ML estimates for known or invented materials (not simulated directly):

1. Mg2Ta6BeO18 (P21/c): ML-hybrid DFT (HSE06) predicted band gap 5.01 eV